CeAl2 in Fd-3m; ML-r2SCAN; interband contribution to ε2 at 1 eV: 48
Sb3CoAg in #63; ML-r2SCAN; interband contribution to ε2 at 1 eV: 34
Sr3Li2Zn in #123; ML-r2SCAN; interband contribution to ε2 at 1 eV: 14
Ca3PdAu3Ge2 in #189; ML-r2SCAN; interband contribution to ε2 at 1 eV: 23